Machine-learning estimates, not calculations

Formula	Symmetry	System	Method	Remark	Result
zinc-blende gallium(III) antimonide	F-43m	Cr_i-N_Sb	surrogate DFT-HSE06	shallow levels aren't counted	transition level above valence band (+1/0) 0.3 eV
wurtzite gallium mononitride	P6_3mc	Cl_i-Zr_Ga	estimated DFT-HSE06	-	binding energy (positive if they attract) (Zr_Ga(+1) + Cl_i(+1) → Zr_Ga–Cl_i(+2)) -0.09 eV
bixbyite In2O3	Ia-3	As on O's site next to Hf on In's site	ML-predicted DFT-HSE06	-	binding energy (positive if they attract) (Fermi level at mid-gap) -0.81 eV
θ-Al2O3	C2/m	F on O's site next to interstitial Cl	ML-predicted DFT-HSE06	-	binding energy (positive if they attract) (F_O(+1) + Cl_i(+1) → F_O–Cl_i(+2)) -0.22 eV
rutile tin(IV) oxide	P4_2/mnm	Si_Sn-Al_Sn	ML-predicted DFT-HSE06	-	binding energy (positive if they attract) (Al_Sn(+1) + Si_Sn(+1) → Al_Sn–Si_Sn(+2)) 0.4 eV
Si (elemental silicon)	Fd-3m	Si-vacancy-assisted migration of Si-site Sn, diamond-cubic, doubly negative	ML-predicted DFT-HSE06	-	migration barrier 1.6 eV
HfO2 (hafnium(IV) oxide)	Pca2_1	O-vacancy-assisted migration of O-site Se, polar orthorhombic, doubly positive	ML-DFT-r2SCAN	-	migration barrier 2.01 eV
zinc-blende SiGe	F-43m	Cd_Ge-C_Si, an ordered alloy	estimated DFT-HSE06	-	binding energy (positive if they attract) (C_Si(0) + Cd_Ge(-1) → C_Si–Cd_Ge(-1)) 0.63 eV
2H-tungsten(IV) selenide	P6_3/mmc	Fe_W-As_W	ML-predicted DFT-HSE06	shallow levels aren't counted	transition level above valence band (+1/0) 0.11 eV
2H-moly disulfide	-	P_S-In_Mo	estimated DFT-HSE06	-	binding energy (positive if they attract) (In_Mo(-1) + P_S(-1) + h⁺ → In_Mo–P_S(-1)) 0.15 eV
C (carbon)	Fd-3m	O_C-In_C	ML-DFT-HSE06	-	binding energy (positive if they attract) (In_C(0) + O_C(+1) → In_C–O_C(+1)) 5 eV
A-lanthanum sesquioxide	-	Hf_La-C_O	surrogate DFT-HSE06	shallow levels aren't counted	transition level above valence band (+3/+1) 2.98 eV
alpha-quartz silicon(IV) oxide	-	Cr_i-Sn_Si	estimated DFT-HSE06	shallow levels aren't counted	transition level above valence band (0/-1) 6.7 eV
TiO2 (titanium(IV) oxide)	P4_2/mnm	O-vacancy-assisted migration of O-site Te, rutile, doubly positive	ML-estimated DFT-r2SCAN	-	migration barrier 2.12 eV
wurtzite beryllium monoxide	P6_3mc	S_O-C_Be	ML-DFT-HSE06	shallow levels aren't counted	transition level above valence band (0/-2) 7.18 eV
wurtzite aluminium nitride	-	H_i-W_Al	surrogate DFT-HSE06	shallow levels aren't counted	transition level above valence band (0/-1) 4.56 eV
hafnon (hafnium(IV) silicate)	-	Ti_Hf-Cu_Hf	ML-predicted DFT-HSE06	shallow levels aren't counted	transition level below conduction band (-3/-4) 2.4 eV
Ga2O3 (gallium sesquioxide)	C2/m	Co diffusing interstitially, β-phase, net charge 0	surrogate DFT-r2SCAN	-	migration barrier 0.09 eV
wurtzite ZnO	P63mc	Ba on Zn's site next to interstitial F	ML-estimated DFT-HSE06	-	binding energy (positive if they attract) (between neutral defects) 0.64 eV
rhombohedral perovskite lanthanum aluminium oxide	-	Re_Al-Hf_Al	surrogate DFT-HSE06	-	binding energy (positive if they attract) (Hf_Al(+1) + Re_Al(+4) → Hf_Al–Re_Al(+5)) -0.48 eV
4H-carborundum	-	O_C-Mo_Si	estimated DFT-HSE06	-	binding energy (positive if they attract) (between neutral defects) 1.81 eV
Y2O3 (yttrium sesquioxide)	Ia-3	S diffusing interstitially, bixbyite, doubly positive	estimated DFT-HSE06	-	migration barrier 1.74 eV
GeO2 (germanium(IV) oxide)	P3_121	O-vacancy-assisted migration of O-site Se, α-quartz, doubly positive	surrogate DFT-r2SCAN	-	migration barrier 2.91 eV
HfZrO4	Pc	Fe on Zr's site next to a vacancy of Hf, an ordered alloy	ML-estimated DFT-HSE06	shallow levels aren't counted	transition level above valence band (-1/-2) 1.69 eV
InP	F-43m	W migration by the interstitial mechanism, zinc-blende, charge +6	ML-estimated DFT-HSE06	-	migration barrier 2.66 eV
YF3 (yttrium(III) fluoride)	Pnma	Hf diffusing interstitially, orthorhombic, net charge +4	estimated DFT-r2SCAN	-	migration barrier 2.27 eV
zinc-blende ZnS	F-43m	Cl on S's site next to Hf on Zn's site	ML-estimated DFT-HSE06	-	binding energy (positive if they attract) (between neutral defects) 0.44 eV
MgO	Fm-3m	Sb migration by the interstitial mechanism, rock-salt, charge +1	ML-predicted DFT-r2SCAN	-	migration barrier 0.94 eV
3C-gallium monophosphide	-	vanadium in an interstitial position paired with substitutional Sn on the Ga site	ML-predicted DFT-HSE06	shallow levels aren't counted	transition level above valence band (+2/+1) 1.28 eV
ZrO2 (zirconium(IV) oxide)	P4_2/nmc	Se diffusing interstitially, tetragonal, doubly positive	ML-predicted DFT-HSE06	-	migration barrier 1.54 eV
zinc-blende gallium monoarsenide	-	Te_As-Mn_Ga	surrogate DFT-HSE06	-	binding energy (positive if they attract) (between neutral defects) 1.59 eV
tetragonal strontium titanium trioxide	-	Sb_Sr-Re_Ti	ML-predicted DFT-HSE06	shallow levels aren't counted	transition level above valence band (+4/+3) 2.09 eV